Surrogate-model predictions

compound, method, work of separation [J/m²]
tetragonal BaTiO₃(110) on orthorhombic Sr₂Sn(100), surrogate r2SCAN+rVV10, 1.05